Surrogate-model predictions

According to ML-r2SCAN+rVV10, Fm-3m YSe(100) on Fd-3m ZnFe2O4(100) (remark: this method failed a lab check: work of separation) has a W<sub>sep</sub> of 2.96 J/m2.
At the ML-r2SCAN+rVV10 level, a film of Nb<sub>3</sub>Au(100) (Pm-3n) on W(100) (Pm-3n) shows a W<sub>sep</sub> of 6.46 J/m2.
According to ML-r2SCAN+rVV10, Fm-3m DyH2(110) on Fm-3m SrF2(111) (remark: this method failed a lab check: work of separation) has a W<sub>sep</sub> of 0.48 J/m2.
According to ML-r2SCAN+rVV10, a film of CoSi(100) (P2<sub>1</sub>3) on SrCuAs(10-12) (P6<sub>3</sub>/mmc) (remark: this method failed a lab check: work of separation) has a W<sub>sep</sub> of 1.78 J/m2.